We used a machine-learned model to estimate what the named method would give for every value below; these are not calculations or measurements. Some random noise has been added.

We consider a single tantalum interstitial at the boundary between Ge(001) and a film of Y (hcp) (remark: an idealized interface), for which the ML-r2SCAN meta-GGA minimum segregation energy (interface minus semiconductor interior, at the most favourable site) is -2.9 eV.
ML-r2SCAN meta-GGA | molybdenum at an interstitial site located at the SiGe(001)/MnSi boundary (remark: an idealized interface) | interface segregation energy | -2.01 eV
For the S_i defect at the interface between NiGe (MnP type) and Si(001) (remark: an idealized interface), the interfacial segregation energy expected from ML-r2SCAN meta-GGA is about -2.86 eV.
Turning to tin at a site normally held by Si in the interfacial region of Os (hcp)/Si(001) (remark: an idealized interface), the ML-r2SCAN meta-GGA segregation energy per atom (most stable interface position minus a position inside the semiconductor) amounts to -1.4 eV.
Density functional theory with ML-r2SCAN meta-GGA puts the solute segregation energy (energy with the dopant at its preferred interface site less that with it in the semiconductor) for an interstitial copper atom sitting between the Ru2Si film and the Ge(111) surface (remark: an idealized interface) at about -1.5 eV.
Modelling substitutional carbon at the junction of IrSn2 and Si(110) (remark: an idealized interface) with ML-r2SCAN meta-GGA, one finds that the segregation energy (negative when the best interface site is more stable than a site inside the semiconductor) is about -1.14 eV.
The ML-r2SCAN meta-GGA result for the interfacial segregation energy (energy at the preferred interface site, taking the semiconductor interior as zero) of an interstitial hydrogen atom at the interface of ZrW2 on Si(110) (remark: an idealized interface) is -1.15 eV.
ML-r2SCAN meta-GGA dopant segregation energy for the CoSi2 (fluorite type)/Ge(001) heterointerface hosting one carbon atom in an interstitial position (remark: an idealized interface): about -3.4 eV.
ML-r2SCAN meta-GGA puts the interface segregation energy (lowest-energy interface site minus semiconductor bulk site) for cobalt at an interstitial site in the interfacial region of ZrSi2/Ge(111) (remark: an idealized interface) at -1.6 eV.
If you need the segregation energy for the Pd_i defect at the interface between HfSi and SiGe(110) (remark: an idealized interface), ML-r2SCAN meta-GGA gives -2.0 eV.
The ML-r2SCAN meta-GGA value of the best-site segregation energy (interface minus semiconductor interior) for the TiPt8/Si(110) heterointerface hosting tin on a host lattice site (remark: an idealized interface) is about -0.6 eV.
If you need the interface segregation energy (referenced to the dopant inside the semiconductor, negative if the best interface site attracts it) for carbon substituting for Si at the junction of TaPt2 and Si(001) (remark: an idealized interface), ML-r2SCAN meta-GGA gives -0.73 eV.
